| formula | space group | method | direct absorption edge (α = 10 μm⁻¹) [eV] |
|---|---|---|---|
| AlO(NO3) | P-1 | ML-r2SCAN+rVV10 shifted to the HSE06 gap | 5.89 |
| ZnGa2SiO6 | P42/nmc | ML-r2SCAN shifted to the HSE06 gap | 6.17 |
| orthorhombic BaGa2Te4 | Cccm, no. 66 | ML-r2SCAN+rVV10 shifted to the HSE06 gap | 2.73 |
| triclinic C16H14N2O | P-1, no. 2 | ML-r2SCAN shifted to the HSE06 gap | 3.82 |
| monoclinic CuMnInO4 | P2/m, no. 10 | ML-r2SCAN+U shifted to the HSE06 gap | 2.79 |
| tetragonal Ho2Ge2O7 | P41212, no. 92 | ML-r2SCAN shifted to the HSE06 gap | 6.56 |
| HgPb2IClO2 | P2221 | ML-r2SCAN+rVV10 shifted to the HSE06 gap | 3.72 |
| orthorhombic Mg2ZnSe2Te | Cmc21, no. 36 | ML-r2SCAN shifted to the HSE06 gap | 4.10 |
| rhombohedral K3Ce3NpS8 | R-3m, no. 166 | ML-r2SCAN+rVV10 shifted to the HSE06 gap | 3.81 |
| orthorhombic NiInGaO4 | Imma, no. 74 | ML-r2SCAN+U shifted to the HSE06 gap | 4.73 |
| tetragonal GdYO2Br2 | P4mm, no. 99 | ML-r2SCAN+rVV10 shifted to the HSE06 gap | 6.22 |
| triclinic As16H12BrNbO3 | P-1, no. 2 | ML-r2SCAN+rVV10 shifted to the HSE06 gap | 2.23 |
| monoclinic CuCr3O8 | C2/m, no. 12 | ML-r2SCAN+U shifted to the HSE06 gap | 1.35 |
| triclinic CsLa2UMo3O14 | P-1, no. 2 | ML-r2SCAN+U shifted to the HSE06 gap | 3.19 |
| monoclinic MnGa2I2Br6 | C2/m, no. 12 | ML-r2SCAN+U+rVV10 shifted to the HSE06 gap | 4.41 |
| monoclinic SrCa8FeMoN9 | P21, no. 4 | ML-r2SCAN shifted to the HSE06 gap | 2.73 |